crystal & symmetry & theory & ionization potential [eV] \\
\hline
Pb2UO2(AsO4)2(110) slab & P-1, No. 2 & ML-DFT (r2SCAN) & 6.88 \\
SrSiN2(010) slab & Cmce, No. 64 & ML-DFT (r2SCAN) & 1.91 \\